Estimates, from a fitted model

For each compound: ML-estimated volume per atom [Å³]; ML-estimated volume modulus [GPa]
RbCr2AgO7 = 16.23, 28.4
Pd2Au = 15.42, 184
KMn3.6Eu0.4B3O9 = 11.84, 96
Rb2FeS2 = 28.9, 24.1
orthorhombic K2CrF5 (Pnma) = 15.51, 35.1
GaHC7BrO5F2 = 14.69, 11.5
AlBi9Br9 = 34.6, 21.4
Ho3Se4O12F (P63mc) = 15.73, 55
GaCuSe2O7 = 13.07, 47.4
NaSn4H4N2BrO3 = 17.04, 19.3
Na0.1K0.9Ca7Ti3O12F3 = 13.38, 101
orthorhombic RbGaH4 (Pnma) = 17.09, 10.1
CdTi6O13 = 11.25, 185
Sr3Si2O7 = 14.88, 91
Fe2P3H6C2NO11 (P-1) = 10.53, 43.2
Rb3ScSi2O7 = 15.40, 78